Rough figures, taken from calculations and perturbed at random

An extra, interstitial H atom in litharge-type SnO was studied in approximate HSE06 (remark: at or just beyond a band edge in HSE06), where its transition level above valence band (+1/-1) equals 0.78 eV.
Within approximate HSE06, interstitial Cu next to the C_Si substitutional defect in α-quartz SiO2 (remark: C_Si–Cu_i can rearrange into a lower defect) is found to have a binding energy (positive if they attract) (C_Si(0) + Cu_i(+1) → C_Si–Cu_i(+1)) of 0.51 eV.
The nearest-neighbour configuration of the Zn_Si substitutional defect and one Na atom in an interstitial position in diamond cubic Si (Fd-3m) was studied in approximate HSE06, where its binding energy associated with Zn_Si(-2) + Na_i(+1) → Zn_Si–Na_i(-1) equals 0.99 eV.
Within approximate HSE06, Mg on Al's site next to Ti on Al's site in α-Al2O3 is found to have a transition level below conduction band (+1/0) of 8.06 eV.
Within approximate HSE06, the first-neighbour pair formed by a single C atom replacing O and substitutional Ga on the Hf site in HfZrO4 (Pc) (an ordered alloy) is found to have a E(+1/-3) − E_VBM of 3.91 eV.
Within approximate HSE06, the Cd_Ga-Cd_Ga complex in zinc-blende GaP is found to have a binding energy (positive if they attract) (Cd_Ga(-1) + Cd_Ga(-1) → Cd_Ga–Cd_Ga(-2)) of 0.01 eV.
A complex of substitutional C on the B site and a single C atom replacing N at nearest-neighbour separation in c-BN was studied in approximate HSE06 (remark: at or just beyond a band edge in HSE06), where its transition level above valence band (0/-2) equals 6.1 eV.
The Li_Ga-Sn_Ga pair in wurtzite GaN was studied in approximate HSE06, where its binding energy (positive if they attract) (between neutral defects) equals 3.31 eV.
Substitutional Zr on the La sublattice paired with an extra, interstitial H atom in hexagonal La2O3 (P-3m1) was studied in approximate HSE06, where its energy gain upon Zr_La(+1) + H_i(+1) → Zr_La–H_i(+2) equals 1.19 eV.
Within approximate HSE06, Ga on As's site next to Sn on Ga's site in zinc-blende GaAs (F-43m) (remark: Ga_As–Sn_Ga(0) can rearrange into a lower defect; Ga_As–Sn_Ga(-1) can rearrange into a lower defect) is found to have a transition level above valence band (0/-1) of 0.53 eV.
Within approximate HSE06, C on O's site next to N on O's site in monoclinic HfO2 (P21/c) (remark: a level of C_O–N_O may be missing) is found to have a +3/+2 thermodynamic level (from VBM) of 2.97 eV.
Mg on Zn's site next to a vacancy of O in wurtzite ZnO was studied in approximate HSE06, where its E_B (neutral) equals -0.34 eV.
Within approximate HSE06, beryllium replacing a gallium atom beside beryllium replacing a gallium atom in beta-Ga2O3 is found to have a transition level below conduction band (0/-1) of 2.78 eV.
The nearest-neighbour configuration of B occupying one C site and a single B atom replacing C in C (Fd-3m) was studied in approximate HSE06, where its binding energy (positive if they attract) (B_C(-1) + B_C(-1) → B_C–B_C(-2)) equals -2.42 eV.
Within approximate HSE06, He migration by the interstitial mechanism in GeO2 (P42/mnm) (rutile, charge 0) is found to have a migration barrier (along [0 0 1]) of 0.46 eV.
The Au_Pt–V_Pt complex in Pt (fcc) was studied in approximate r2SCAN, where its kinetic barrier to long-range diffusion (in all three dimensions) equals 1.08 eV.